Estimates for ideal, clean interfaces

crystal, method, remark, ideal work of separation (W_sep) [J m-2]
K3OI(100) (Pm-3m) with a HfO2(010) (Pbca) overlayer, ML-predicted r²SCAN+rVV10, -, 2.1
Pmmn Cu3Al(100) on R-3m Pt2Te3(0001), ML-predicted r²SCAN+rVV10, -, 1.1
BP(110) (F-43m) with a Zn(0001) (P6_3/mmc) overlayer, ML-predicted r²SCAN+rVV10, this method failed a lab check: work of separation, 1.3
TiAl(001) (P4/mmm) with a Ru(0001) (P6_3/mmc) overlayer, ML-predicted r²SCAN+rVV10, -, 5.8